Estimates, from a fitted model

For each compound: ML-estimated C33 [GPa]; ML-estimated compression modulus [GPa]
TaBr₃ 44.0 20.2
CsErF₄ 78 42.0
CsO3 34.8 15.9
F₂ 11.0 4.01
Hg4AsH8Cl 33.3 19.0
AgMoHO₄ 66 50
FeBrO 21.7 32.6
Mg₀.₀₂₉Hf₀.₀₂₉Al₀.₉₄₂O₀.₂N₀.₈ 309 179
MoF₄ 61 29.3
TiMn₂Se₆ 67 41.2
rhombohedral Na₃BiTe₃ (No. 160) 38.5 18.6
NiB₂ 410 241
HoNi₂B₂Au 281 175
YGa₄C₄ 252 136
Na₆Mo₁₁O₃₆ 72 41.0
TaIr2B2C 533 309